Wherever a method is named below, the value is a machine-learned estimate of what it would give, not a calculation or measurement. Some random noise has been added.

The ML-predicted HSE06 data give the binding energy (neutral pair relative to its separate neutral parts, positive if bound) for Zn at a site normally held by Ge as a nearest neighbour of one Al atom in an interstitial position in germanium as about 1.8 eV.
[ML-predicted HSE06] The pair binding energy (energy of the isolated neutral defects minus that of the neutral pair) for In occupying one Si site with Pt occupying one Si site as its nearest neighbour in Si is 0.8 eV.
Evaluating the association energy (energy released on pairing, with all species neutral) for the first-neighbour pair formed by the Ni-on-Si substitution and a single As atom replacing Si in SiGe with ML-predicted HSE06 gives 1.5 eV.
The short answer is that the ML-predicted HSE06 vacancy-dopant cluster binding energy (amount by which the neutral cluster lies below all its isolated neutral parts) for the dopant-decorated vacancy MgSe3V in Si is 9.7 eV.
Going by ML-predicted HSE06, the binding energy of the added interstitial for the Na interstitial held at the dopant-decorated vacancy B4V in Si (Fd-3m) (remark: all defects neutral) should be 3.9 eV.
The total complex binding energy (summed formation energies of the neutral constituents minus that of the neutral cluster) for a vacant site bordered by two Sn in substitutional positions in germanium, according to ML-predicted HSE06, is 1.4 eV.
Checked the ML-predicted HSE06 pair binding energy (neutral charge states, negative if unbound) for SiGe with one N atom in an interstitial position sitting right next to a single F atom replacing Ge and got 3.45 eV.
